Approximate values from a learned model for real and hypothetical materials:

* ordered AgIn₀.₁₂₅Al₀.₈₇₅S₂ [I4̄, #82], (100) surface: ML-r2SCAN meta-GGA ionization potential (IP) 5.9 eV
* Tl5SrTiNbSe8 [P21212], (001) surface: ML-r²SCAN+rVV10 ionization potential (IP) 5.7 eV